Properties predicted by machine learning for known or invented materials (not calculations).

AgBa$_2$F$_{12}$ (P-1) by ML-r2SCAN+U+rVV10 -> hole DOS mass m$_{dh}$ 11 m0
K$_2$Mg$_2$RuH$_8$ (Pbam) by ML-DFT (r2SCAN) -> hole DOS mass m$_{dh}$ 11 m0
RaLuCuS$_3$ (Cmcm) by ML-DFT (r2SCAN) -> hole DOS mass m$_{dh}$ 1.1 m0
Cs$_6$Ti$_2$O$_7$ (P2$_1$/c) by ML-DFT (r2SCAN) -> hole DOS mass m$_{dh}$ 12 m0
Sr$_2$Fe$_3$HP$_6$O$_{22}$ (C2) by ML-r2SCAN+U -> hole DOS mass m$_{dh}$ 8 m0
SrAgSBr (R-3m) by ML-r2SCAN+rVV10 -> hole DOS mass m$_{dh}$ 6 m0
Cs2TiOS2 (C2/m) by ML-r2SCAN+rVV10 -> hole DOS mass m$_{dh}$ 5 m0
K$_2$LiFeF$_6$ (Fm-3m) by ML-r2SCAN+U -> hole DOS mass m$_{dh}$ 11 m0
K$_3$LiCaCl$_6$ (R-3c) by ML-r2SCAN+rVV10 -> hole DOS mass m$_{dh}$ 10 m0
Cs$_2$CuS$_2$ (Immm) by ML-DFT (r2SCAN) -> hole DOS mass m$_{dh}$ 4 m0
Ba$_2$GeTe$_2$F$_2$ (P-4m2) by ML-r2SCAN+rVV10 -> hole DOS mass m$_{dh}$ 4 m0
Cs2MoOF5 (I4mm) by ML-r2SCAN+U -> hole DOS mass m$_{dh}$ 21 m0